Output of a DFT surrogate for possibly hypothetical materials (not simulated directly)

ML-HSE06 with spin–orbit coupling run on AlGaAs (Al content 12.5%)/AlGaAs (Al content 68.75%) on Ge(110) (remark: this method failed a lab check) finished: electron barrier from Al0.125Ga0.875As into Al0.6875Ga0.3125As = 0.18 eV
ML-HSE06 with spin–orbit coupling run on GaAs/Ge0.9375Sn0.0625 on GaAs(001) (remark: this method failed a lab check) finished: electron barrier from GaAs into Ge0.9375Sn0.0625 = -0.07 eV
ML-HSE06 with spin–orbit coupling run on In0.375Al0.5625Ga0.0625As0.25Sb0.75/AlAsP (P content 18.75%) on GaAs(001) (remark: this method failed a lab check) finished: electron barrier from In0.375Al0.5625Ga0.0625As0.25Sb0.75 into AlAs0.8125P0.1875 = -0.05 eV
ML-HSE06 with spin–orbit coupling run on Al0.5Ga0.5P/In0.875Ga0.125As0.4375P0.5625 on GaAs(001) (remark: this method failed a lab check) finished: electron barrier from Al0.5Ga0.5P into In0.875Ga0.125As0.4375P0.5625 = -0.26 eV
ML-HSE06 with spin–orbit coupling run on In0.875Ga0.125As/In0.125Al0.625Ga0.25As0.5Sb0.5 on CdSe(110) (remark: this method failed a lab check) finished: electron barrier from In0.875Ga0.125As into In0.125Al0.625Ga0.25As0.5Sb0.5 = 1.03 eV
ML-HSE06 with spin–orbit coupling run on ZnSeTe (Te content 18.75%)/Ge on In0.125Ga0.875P(110) (remark: this method failed a lab check) finished: electron barrier from ZnSe0.8125Te0.1875 into Ge = -0.27 eV
ML-HSE06 with spin–orbit coupling run on AlAs/In0.375Al0.625As0.6875P0.3125 on GaAs(001) (remark: this method failed a lab check) finished: electron barrier from AlAs into In0.375Al0.625As0.6875P0.3125 = 0.09 eV
ML-HSE06 with spin–orbit coupling run on InGaP (In content 56.25%)/In0.3125Al0.6875As0.375P0.625 on In0.25Ga0.75As(001) (remark: this method failed a lab check) finished: electron barrier from In0.5625Ga0.4375P into In0.3125Al0.6875As0.375P0.625 = 0.07 eV
ML-HSE06 with spin–orbit coupling run on InAsP (P content 6.25%)/AlGaAs (Al content 81.25%) on GaAs(110) (remark: this method failed a lab check) finished: electron barrier from InAs0.9375P0.0625 into Al0.8125Ga0.1875As = 0.79 eV
ML-HSE06 with spin–orbit coupling run on GaAs0.9375P0.0625/Al0.0625Ga0.9375As on In0.03Al0.97P(110) (remark: this method failed a lab check) finished: electron barrier from GaAs0.9375P0.0625 into Al0.0625Ga0.9375As = -0.03 eV
ML-HSE06 with spin–orbit coupling run on In0.3125Ga0.6875As0.375P0.625/HgZnSe (Hg content 6.25%) on AlAs0.625Sb0.375(001) (remark: this method failed a lab check) finished: electron barrier from In0.3125Ga0.6875As0.375P0.625 into Hg0.0625Zn0.9375Se = 0.09 eV
ML-HSE06 with spin–orbit coupling run on SiGe (Ge content 9.375%)/ZnCdS (Zn content 18.75%) on Ge(001) (remark: this method failed a lab check) finished: electron barrier from Si0.90625Ge0.09375 into Zn0.1875Cd0.8125S = 0.07 eV